Predictions of a model fitted to DFT for materials that may not exist (not first-principles results).

| compound | symmetry | method | estimated bandgap energy [eV] |
|---|---|---|---|
| rhombohedral AuZn3 | R-3m | ML-r2SCAN | 0.00 |
| SiAg3B3I16 | P3 | ML-r2SCAN | 2.08 |